Surrogate-model predictions

Q: What does ML-estimated r²SCAN+rVV10 give for P6/mmm YbSi2(11-20) on C2/m Hf2Te(100)?
A: The W_sep is 1.6 J/m2.

Q: What does ML-estimated r²SCAN+rVV10 give for TbZn(111) grown on molybdenum monocarbide (11-20)?
A: The W_sep is 3.7 J/m2.

Q: What does ML-estimated r²SCAN+rVV10 give for beryllium(0001) grown on zirconium ditelluride (0001)?
A: The W_sep is 0.4 J/m2.

Task: estimate the ML-estimated r²SCAN+rVV10 result for copper(111) grown on calcium bromide (100) (remark: this method failed a lab check: work of separation).
Answer: W_sep 0.4 J/m2

Task: estimate the ML-estimated r²SCAN+rVV10 result for P42/n Zr3Ge(100) on Cmcm Sr3Sn2O7(100) (remark: this method failed a lab check: work of separation).
Answer: W_sep 2 J/m2

Q: What does ML-estimated r²SCAN+rVV10 give for Pm-3m ScPt3(100) on I4/mmm Ca2ZnN2(001) (remark: this method failed a lab check: work of separation)?
A: The W_sep is 1.7 J/m2.

Task: estimate the ML-estimated r²SCAN+rVV10 result for tantalum phosphide (001) grown on Pt2Si3(0001).
Answer: W_sep 4.4 J/m2

Task: estimate the ML-estimated r²SCAN+rVV10 result for thallium chloride (100) grown on cesium hexachloroplumbate(IV) (100).
Answer: W_sep 0.2 J/m2